Surrogate-model predictions

- P42/mnm MnO2(100) on C2/m In2Si2O7(110): ML-estimated r2SCAN+rVV10 work of separation 0.91 J/m²
- Pm-3m Ni3Ge(111) on Pnma SnS(100): ML-estimated r2SCAN+rVV10 (remark: this method failed a lab check: work of separation) work of separation 1.28 J/m²